A fitted model's guesses for possibly hypothetical materials

* Al9 Ga9 Ru2 W2 (P2₁/c): ML-DFT-r2SCAN intrinsic resistivity at 300 K 73 uOhm cm
* Sc2Ag (Pnma): ML-DFT-r2SCAN Drude plasma energy ħΩ_p 1.81 eV
* Mg1 Sc2 Te4 (P2/m): ML-r2SCAN and r2SCAN+rVV10 ε_inf 9.6
* Al(001) bonded to ζ-Fe2N-type Mo₂C(111): ML-r2SCAN+rVV10 (remark: this method failed a lab check) work of separation W_sep 3.31 J/m^2